Estimated by a model fitted to DFT

crystal & method & remark & W_sep [J/m2] \\
\hline
tetragonal MnPt(001)/orthorhombic Sr₃P₄(100) & surrogate r2SCAN+rVV10 & this method failed a lab check: work of separation & 2.29 \\
cubic TaIr₃(100)/cubic LaMg₂(100) & surrogate r2SCAN+rVV10 & - & 3.9 \\
monoclinic Sr₂B₂O₅(100)/tetragonal ZnCN₂(110) & surrogate r2SCAN+rVV10 & - & 0.98 \\
rhombohedral SnSb₂Te₄(0001)/tetragonal CaMoO₄(001) & surrogate r2SCAN+rVV10 & - & 0.27 \\
P63/mmc Lu(10-10) on P4/mbm Ta3B2(110) & surrogate r2SCAN+rVV10 & - & 4.44 \\
cubic YPd₃(100)/cubic ThP(100) & surrogate r2SCAN+rVV10 & - & 3.06 \\
cubic NdMg₂(111)/hexagonal Tm(0001) & surrogate r2SCAN+rVV10 & - & 2.19 \\
R-3m Sb(0001) on Im-3m W(111) & surrogate r2SCAN+rVV10 & - & 2.89 \\